| Compound | Theory | Remark | Tensile modulus [GPa] |
|---|---|---|---|
| a-Ge3N2 (2.440 g/cm3) | ML-r2SCAN+rVV10 | a learned potential made the glass | 129 |
| a-Hf19.4Zr7.4Sc7.4P4.7O30.6N30.6 | ML-r2SCAN+rVV10 | a learned potential made the glass | 152 |
| amorphous Si17Ge7Te41Se35 | ML-r2SCAN+rVV10 | a learned potential made the glass | 14.9 |
| a-C:H (43 at.% H, 2.065 g/cm3) | ML-r2SCAN+rVV10 | a learned potential made the glass | 196 |
| Cu7Ti3 metallic glass | ML-r2SCAN | a learned potential made the glass; the modulus is about 15% above a fully relaxed glass's | 99 |
| a-Se-Ga-Y (19 at.% Ga and 8 at.% Y, balance Se) | ML-r2SCAN+rVV10 | a learned potential made the glass | 23.8 |
| Ni-B-P metallic glass (17 at.% B and 16 at.% P, balance Ni) | ML-r2SCAN | a learned potential made the glass; the modulus is about 15% above a fully relaxed glass's | 133 |
| amorphous Ga50Cu26Al24 oxide | ML-r2SCAN+rVV10 | a learned potential made the glass | 111 |
| amorphous Si64La29Ca7 oxide | ML-r2SCAN+rVV10 | a learned potential made the glass | 71 |
| amorphous gallium zinc oxide (Ga0.75Zn0.25O1.375) | ML-r2SCAN+rVV10 | a learned potential made the glass | 105 |
| a-Si-P-O (cation ratio Si:P = 96:4) | ML-r2SCAN+rVV10 | a learned potential made the glass | 66 |
| Co-Zr-B metallic glass (13 at.% Zr and 13 at.% B, balance Co) | ML-r2SCAN | a learned potential made the glass; the modulus is about 15% above a fully relaxed glass's | 151 |
| a-Si-P-O (cation ratio Si:P = 81:19) | ML-r2SCAN+rVV10 | a learned potential made the glass | 62 |
| a-Te-As-Se (36 at.% As and 22 at.% Se, balance Te) | ML-r2SCAN+rVV10 | a learned potential made the glass | 17.7 |
| amorphous B8Te76Se16 | ML-r2SCAN+rVV10 | a learned potential made the glass | 18.5 |
| amorphous Si89C8B3 at 2.183 g/cm³ | ML-r2SCAN+rVV10 | a learned potential made the glass | 114 |
| a-Te-Hf-Sb (26 at.% Hf and 14 at.% Sb, balance Te) | ML-r2SCAN+rVV10 | a learned potential made the glass | 31.0 |
| amorphous W41B48N11 | ML-r2SCAN | a learned potential made the glass; the modulus is about 15% above a fully relaxed glass's | 283 |
| amorphous niobium bismuth oxide (Nb0.64Bi0.36O2.14) | ML-r2SCAN+rVV10 | a learned potential made the glass | 61 |
| a-H-C-Ta-Ga (23 at.% C, 17 at.% Ta and 14 at.% Ga, balance H, 2.054 g/cm3) | ML-r2SCAN+rVV10 | a learned potential made the glass | 128 |
| amorphous Ge40Hf38Ir22 oxide | ML-r2SCAN+rVV10 | a learned potential made the glass | 89 |
| a-Ge-Ga-O (cation ratio Ge:Ga = 95:5) | ML-r2SCAN+rVV10 | a learned potential made the glass | 43.3 |
| amorphous Si59B33Al8 oxynitride with 16% N | ML-r2SCAN+rVV10 | a learned potential made the glass | 70 |
| a-IGTO (Ga:In:Sn = 42:34:24) | ML-r2SCAN+rVV10 | a learned potential made the glass | 118 |